Within ML-HSE06 + spin-orbit coupling, the junction between InGaAs (In fraction 0.9375) and In0.1875Al0.8125As0.5Sb0.5 (substrate: InP(001)) (remark: this method failed a lab check) is found to have a valence band discontinuity ΔEv (positive if higher in In0.9375Ga0.0625As) of 0.01 eV.